Estimates, from a fitted model

# ML-estimated band gap [electronvolts]; ML-estimated formation enthalpy [eV/atom]; ML-estimated static dielectric constant
CsPb$_{0.1}$Sn$_{0.9}$I$_{3}$ = 1.27 -1.03 30.8
AlCl2.94Br0.06 = 6.74 -1.82 5.2
Sr$_{5}$Cu$_{4}$TeGe$_{2}$S$_{10}$ = 2.30 -1.31 11.6
GdS$_{10}$Cd$_{4}$B$_{3}$ = 2.72 -0.85 11.2
NaSb(AsS$_{3}$)$_{2}$ = 1.96 -0.39 21.2
Ti$_{0.84}$NiC$_{1.16}$Se$_{2}$N$_{2}$ = 1.23 -0.31 14.0
Sm$_{2}$GeBr$_{2}$ = 0.42 -1.67 14.7
Hg$_{6}$SbTe$_{6}$IBr$_{2}$ = 1.61 -0.28 22.1
Si$_{0.8}$Ge$_{0.2}$Se$_{2}$O$_{6}$ = 5.44 -1.52 7.2
K$_{3}$Ga$_{5}$Si$_{7}$TeSe$_{24}$ = 2.48 -0.77 9.7
CsNbSe$_{2}$S$_{0.08}$O$_{6.92}$ = 4.04 -1.76 21.3
Bi$_{2}$PbS$_{3.8}$O$_{0.2}$ = 0.99 -0.42 142
Ba$_{2}$InO$_{6}$Sb = 3.08 -2.51 17.6
Er$_{0.19}$Eu$_{0.81}$VO$_{4}$ = 3.26 -3.09 11.7
PTa(SeO$_{4}$)$_{2}$ = 4.31 -1.89 14.7
In0.69Sc0.31N = 2.11 -0.68 16.1